# Estimates from a network trained on simulations for real and hypothetical materials (not first-principles results)

At the ML-r2SCAN+rVV10 level, B-terminated ScB$_2$(0001) covered by Sn(100) (remark: this method failed a lab check) shows a work of separation of 2.4 J/m².

At the ML-DD-RSH-CAM level, F on Se's site in GeSeS (P21/c) (remark: further charges may be stable) shows a transition level above valence band (+1/0) of 1.7 eV.

According to ML-r²SCAN, Tl$_2$VBiSe$_3$S$_3$ (Cc) (remark: without LO-TO splitting) has a top optical phonon of 445 cm⁻¹.

At the ML-r2SCAN+rVV10 level, amorphous Se-Sb-As-Te (26 at.% Sb, 18 at.% As and 14 at.% Te, balance Se) (remark: a learned potential made the glass) shows a formation energy of -0.1 eV/atom.

At the ML-r2SCAN+U level, Mg$_2$AgNi$_2$(AsO$_4$)$_3$ (P2$_1$/c) shows a shear modulus of 51 GPa.

According to ML-DD-r2SCANH with spin-orbit coupling, RbFeIO$_6$ (P312) has a predicted band gap of 2.5 eV.

According to ML-DD-RSH-CAM, Cu on Mg's site in MgGeTe2 (R-3m) (remark: further charges may be stable) has a transition level above valence band (0/-1) of 0.0 eV.

According to ML-r2SCAN+rVV10, a (130)-oriented PbLa$_5$Te$_4$ surface (I4/m) has a surface energy of 0.6 J/m².

According to ML-r²SCAN, a (100)-oriented Pd$_7$B$_3$ surface (I4$_1$/amd) has a work function of 4.7 eV.

According to ML-r2SCAN+rVV10, 2L-MoCu$_2$Se$_4$ (remark: this method failed a lab check) has a work of separation of 0.32 J/m².

At the ML-r²SCAN level, an YRh/GaN(0001) Schottky junction shows an interface energy of 0.9 J/m².

At the ML-r2SCANh level, KLa$_2$TaO$_6$ (C2/m) shows an electronic permittivity of 3.6.

According to ML-r²SCAN, a (100)-oriented Ga$_2$TiO$_5$ surface (Cmcm) (from the bulk band edges) has an ionization potential of 6.9 eV.

At the ML-r2SCAN on a learned potential's paths level, Rh migration by the vacancy mechanism in TaRhO4 (P-3) (charge: 3, path: the easiest) shows a migration barrier of 3.0 eV.

According to ML-r2SCAN with HSE06's shift, amorphous tantalum titanium boron oxide (Ta$_{0.54}$Ti$_{0.28}$B$_{0.18}$O$_{2.18}$) (remark: a learned potential made the glass; this method failed a lab check) has a predicted Tauc gap of 4.4 eV.

At the ML-r2SCAN+rVV10 level, Li$_2$O(111) covered by Ni(001) (remark: this method failed a lab check) shows a work of separation of 0.9 J/m².

According to ML-r²SCAN, the WZn/a-HfSiO$_4$ interface (remark: a learned potential made the glass) has a unrelaxed work of separation of 0.7 J/m².

At the ML-RPBE level, a (0001)-oriented In$_6$Sn$_7$ surface (R-3m) shows a work function of 3.8 eV.

At the ML-r²SCAN level, amorphous Ni55Nb25B10Ta10 (remark: a learned potential made the glass) shows a formation energy of -0.1 eV/atom.

According to ML-r2SCAN+U, SiNi12GeO16 (P2) (remark: without LO-TO splitting) has a top optical phonon of 730 cm⁻¹.

At the ML model of a dielectric-dependent hybrid + spin-orbit coupling level, the NaNbO$_3$/SrZrO$_3$ heterojunction, strained to BaTiO$_3$ (001) (remark: this method failed a lab check) shows an electron barrier from the first layer into the second of 2.2 eV.

According to ML-r2SCAN with HSE06 band edges, YPt2 on AlSb(001) (remark: this method failed a lab check) has an electron barrier of 0.8 eV.

At the ML-r²SCAN level, a (011)-oriented Zr$_2$Hf$_{19}$Al$_{39}$ surface (Pmmm) shows a surface energy of 1.8 J/m².

At the ML-RPBE level, the (310) surface of Mg5Sb2 (C2/c) shows a work function of 3.6 eV.